amorphous Zr84Mg16 oxynitride with 43% N by ML-r2SCAN (remark: a learned potential made the glass) -> static k value 27
La2Sb/Ge(110) by ML-r2SCAN with HSE06 band edges (remark: this method failed a lab check) -> electron Schottky barrier 0.6 eV
Sr2NbPt7As3 in I-4m2, #119 by ML-r2SCAN -> compression modulus 140 GPa
Re3RuC2 in Pmn2_1, #31 by ML-r2SCAN -> shear modulus μ 249 GPa
1L-BiOBr supported on Fe(110) by ML-r2SCAN+rVV10 with HSE06 band edges (remark: this method failed a lab check) -> electron Schottky barrier -0.6 eV
Sc6PoS6O6 in P1, #1, (01-1) surface by ML-r2SCAN -> specific surface energy 0.6 J/m2
Ir(001)/ZnF2(110) by ML-r2SCAN+rVV10 with HSE06 band edges -> electron Schottky barrier 2.2 eV
Ca5In2P6 in Pbam, #55, (010) surface, from the bulk band edges by ML-r2SCAN+rVV10 -> IP 3.0 eV
BaCoP2O7 in P-1, #2, evaluated at temperature T = 300 K by ML-r2SCAN+U -> monoisotopic lattice thermal conductivity 1.9 W/(m K)
BaTi11O24 in Immm by ML-r2SCAN+U -> high-frequency dielectric constant 6.1
C12H17BO4W in P3 by ML-r2SCAN+rVV10 -> formation enthalpy -0.3 eV/atom
Ta2C/InGaAs2(001) by ML-r2SCAN with HSE06 band edges (remark: this method failed a lab check) -> electron Schottky barrier -0.1 eV
29Nb2O5·37.4TiO2·33.5HfO2 glass by ML-r2SCAN+rVV10 (remark: a learned potential made the glass) -> ΔE_form -3.2 eV/atom
amorphous La73Zr19Hf8 oxide by ML-r2SCAN+rVV10 (remark: a learned potential made the glass) -> mass per unit volume 6.4 g/cm³
V3Rh on AlGaN2(000-1) by ML-r2SCAN with HSE06 band edges (remark: this method failed a lab check) -> electron Schottky barrier 1.9 eV
YHO2 in P6_3/mmc, #194, H self-interstitial by ML-HSE06 (remark: further charges may be stable) -> trap level Et − Ev (+/0) 3.9 eV
Sr3La2Au6I4 in Amm2, #38 by ML-r2SCAN -> plasma energy ħω_p 2.2 eV
Ge4Si61Se35 glass by ML-r2SCAN with HSE06's shift (remark: a learned potential made the glass; this method failed a lab check) -> predicted Tauc bandgap Eg 1.6 eV
Rb2P3C22 in Cmmm, #65 by ML-r2SCAN -> formation enthalpy 0.0 eV/atom
BaSrAu12 in R-3m, #166 by ML-r2SCAN -> average linear thermal expansion coefficient at 300 K 17 10⁻⁶/K
Si0.44Ge0.36Zr0.12B0.08O0.88N0.72 glass by ML-r2SCAN (remark: a learned potential made the glass) -> static k value 9
KMgB4 in P6/mmm, #191, (30-32) surface by ML-r2SCAN -> specific surface energy 0.8 J/m2
SnLi4F12 in Im-3m, #229 by ML-r2SCAN -> formation enthalpy -2.3 eV/atom
Pb2BaO2Br2 in C2/m, #12 by ML-r2SCAN+rVV10 -> electron band mass 0.5 m0